Calculated results with some random noise added

Within approximate hybrid DFT (HSE06), a vacancy–nitrogen defect pair (VS–NS) in 2H-molybdenum disulphide is found to have an Eb for neutral defects (positive means attraction) of 1.45 eV.

Boron substituting for silicon (BSi) in 4H-silicon carbide in P63mc was studied in approximate hybrid DFT (HSE06) (remark: at or just beyond a band edge in HSE06), where its transition level ε(+/0) measured from the VBM equals -0.13 eV.

Within approximate hybrid DFT (HSE06), a nitrogen–fluorine defect pair (NO–FO) in beta-gallium(III) oxide is found to have an Eb for F_O[+] + N_O[−] -> (F_O–N_O)[0] (positive means attraction) of 0.97 eV.

A hydrogen–rhenium defect pair (H_i–Re_W) in 2H-tungsten disulfide in P63/mmc was studied in approximate hybrid DFT (HSE06) (remark: the donor level of Re_W is probably too deep), where its Eb for Re_W[+] + H_i[+] -> (Re_W–H_i)[2+] (positive means attraction) equals -0.68 eV.

Within approximate hybrid DFT (HSE06), a fluorine–lithium defect pair (F_i–Li_Ga) in hexagonal gallium nitride (remark: Li_Ga–F_i can rearrange into a lower defect; F_i can rearrange into a lower defect) is found to have an Eb for Li_Ga[2−] + F_i[−] -> (Li_Ga–F_i)[3−] (positive means attraction) of -0.4 eV.

Al on In's site next to N on O's site in bixbyite In2O3 in Ia-3 was studied in approximate hybrid DFT (HSE06), where its Eb for Al_In[0] + N_O[2+] -> (Al_In–N_O)[2+] (positive means attraction) equals 0.84 eV.

Interstitial zirconium (Zr_i) diffusion in ordered zincblende Si0.5Ge0.5 in F-43m (neutral, unpaired electrons: 2) was studied in approximate DFT (r2SCAN), where its 3D migration barrier equals 2.09 eV.

Ta migration by the interstitial mechanism in ZnO in P63mc (wurtzite, charge +5) was studied in approximate DFT (r2SCAN) (remark: In r2SCAN a form with the displaced host atom further from the guest, or the host further rearranged, lies up to 0.8 eV below the lowest compact form), where its migration barrier within the (0 0 1) plane equals 1.37 eV.

A zirconium–calcium defect pair (ZrAl–CaAl) in α-aluminum oxide was studied in approximate hybrid DFT (HSE06), where its transition level ε(2+/+) measured from the VBM equals 0.28 eV.

Within approximate hybrid DFT (HSE06), a fluorine–aluminum defect pair (FO–AlGe) in hexagonal germania is found to have an Eb for Al_Ge[0] + F_O[+] -> (Al_Ge–F_O)[+] (positive means attraction) of 0.46 eV.

Mg on Si's site next to P on Si's site in alpha-quartz SiO2 in P3221 was studied in approximate hybrid DFT (HSE06), where its transition level ε(0/−) measured from the VBM equals 2.44 eV.

Within approximate hybrid DFT (HSE06), a phosphorus–phosphorus defect pair (PSe–PSe) in 2H-tungsten diselenide in P63/mmc (remark: P_Se–P_Se(-2) has its parts in two layers) is found to have an Eb for Fermi level at the conduction band minimum (positive means attraction) of 0 eV.

A vacancy–fluorine defect pair (VZr–FO) in zirconium silicate in I41/amd was studied in approximate hybrid DFT (HSE06) (remark: the host may rearrange around F_O–v_Zr(+1)), where its transition level ε(+/−) measured from the VBM equals 1.29 eV.

Gold at a substitutional site (AuSi) in c-silicon was studied in approximate hybrid DFT (HSE06), where its transition level ε(+/0) measured from the VBM equals -0.29 eV.

Within approximate hybrid DFT (HSE06), a nitrogen–fluorine defect pair (NO–FO) in A-type lanthana is found to have a transition level ε(0/2−) measured from the VBM of 4.98 eV.

Aluminum at a substitutional site (AlC) in carbon in Fd-3m was studied in approximate hybrid DFT (HSE06), where its transition level ε(+/0) measured from the VBM equals 0.12 eV.